Summary
Li0.03Ni0.97
ML-estimated elastic constant C44: 134 GPa
Summary
Gd5B3
ML-estimated elastic constant C44: 27.5 GPa
Summary
SrPrRhO<sub>4</sub>
ML-estimated elastic constant C44: 48.0 GPa
Summary
Nd<sub>21</sub>Fe<sub>8</sub>Bi<sub>7</sub>C<sub>12</sub>
ML-estimated elastic constant C44: 17.9 GPa